A fitted model's guesses for real and hypothetical materials (not first-principles results):

Calculations on FeTi<sub>2</sub>WN<sub>5</sub> (C2/m) with ML-r²SCAN yield a net spin moment of 0.000 Bohr magnetons per atom. With ML-r²SCAN, we obtain for Na3MoO3P (Pmn21) a magnitude of d<sub>h</sub> of 4.62 pC/N.